Surrogate-model predictions for possibly hypothetical materials:

Ho3AlS6 (space group Cmc21)
functional: ML-r2SCAN+rVV10
bulk modulus: 76 GPa

CeFeN₄ (space group P31m, No. 157)
functional: ML-DFT (r2SCAN)
bulk modulus: 101 GPa